Estimates from a network trained on simulations for possibly hypothetical materials.

crystal & space group & theory & result \\
\hline
Au$_7$Pd$_{12}$Sn$_2$Ga$_7$In$_7$ & Amm2 & ML-r²SCAN & plasma energy 4.76 eV \\
NbO-type MoN & - & ML-r2SCAN, from the Fermi surface & mean plasma frequency 5.43 eV \\
Zn$_3$SrGe$_2$ & C2/m & ML-r²SCAN & plasma energy 2.98 eV \\
Ir$_{10}$Sn$_5$Sc$_4$Zr$_6$ & Fmm2 & ML-r²SCAN & plasma energy 1.75 eV \\
CoV$_5$Pu$_2$NaS$_{12}$ & P4/mbm & ML-r²SCAN & plasma energy 0.67 eV \\
CuNi$_2$Mn$_3$P$_6$O$_{24}$ & R3 & ML-r²SCAN & plasma energy 0.58 eV \\
Zr6AuCo5 & Cmmm & ML-r²SCAN & plasma energy 3.60 eV \\
Y2ThRu6 & C2/c & ML-r²SCAN & plasma energy 2.57 eV \\